Estimates, from a fitted model

Columns: ML-estimated bulk modulus [gigapascals]; ML-estimated modulus of elasticity [GPa]; ML-estimated highest phonon frequency [cm⁻¹]; ML-estimated volume per atom [Å³]; ML-estimated Debye temperature [K]
P6₃/m As₈O₃, 26 41.1 580 20.8 232
Mo3O2, 260 261 540 12.02 431
NaAlSiSe4, 24 31.4 470 26.0 207
ScTe₂, 47 70 210 27.5 225
P6₃22 Ga₃O, 70 86 400 16.61 304
Ca₆TiAl₁₄VAg₄, 71 105 360 20.1 367
CrFeI6, 14 22.1 240 35.0 127
Hf₂Er₂O₇, 180 242 800 12.87 458
Pnma Al₂Si₀.₉₃₅H₀.₄₁O₄.₄₀₈F₁.₅₉, 160 255 1400 9.40 823
LaMn₂Sb₂, 50 67 200 25.4 221
IrC, 310 333 750 10.64 356
LiBC₃O₈, 29 51 1900 10.86 456
KSn₃Cl₇, 19 22.5 260 28.2 170
K₇N₈, 23 30.4 1500 21.4 267
Ti₀.₉₆Co₀.₀₄C₀.₉₁, 240 455 650 10.48 909
Zn₂GaPN₄, 200 265 960 10.72 628
Ta0.8373P0.1477S2, 65 76 520 20.1 255
TlFeNi, 100 93 220 15.39 221
Ba₁.₄Sr₀.₆SiS₄, 39 47.9 560 25.7 241
W₂Al₂C, 210 271 700 13.34 368
SrCr2Se4, 60 70 280 22.8 244
RbAgF₂, 40 30.9 280 18.93 194
Ti₃C₂Si₀.₉₃Ge₀.₀₇, 180 337 680 12.00 781
EuPt₆, 190 198 220 17.57 241